A machine-learned model estimated all of the following values to approximate the stated functional; they are not calculations or measurements. Some random noise has been added.

Property: incremental interstitial binding energy; system: a single Be3V defect in diamond cubic Si with the Ta interstitial attached (remark: all defects neutral); surrogate HSE06 value: 2.4 eV.
According to surrogate HSE06, the incremental binding energy (separate cluster and interstitial minus the combined complex, all neutral) for the defect in diamond cubic silicon made by adding an extra Mn atom between lattice sites to a vacant site bordered by three Sn in substitutional positions equals about 2.4 eV.
The attachment energy (one extra neutral interstitial joining a neutral cluster, positive if bound) that surrogate HSE06 assigns to silicon containing one C atom in an interstitial position attached to the Ge2V cluster is 5.64 eV.
The value we adopt for the surrogate HSE06 binding energy (positive if they attract) (between neutral defects) of N on Si's site next to Re on Si's site in diamond cubic Si (Fd-3m) is about 2.2 eV.
Density functional theory with surrogate HSE06 puts the binding energy (positive if they attract) (between neutral defects) for Sr on Ge's site next to Y on Ge's site in zinc-blende SiGe (F-43m, an ordered alloy) at 1.40 eV.
Evaluating the binding energy (positive if they attract) (between neutral defects) for the chlorine–aluminum complex (Cl_i–Al_i) in germanium with surrogate HSE06 gives about 0.4 eV.
Method: surrogate HSE06; property: binding energy (positive if they attract) (between neutral defects); structure: the Pt_Ge–Mg_Ge pair in zincblende Si0.5Ge0.5 (F-43m, an ordered alloy); value: 0.2 eV.
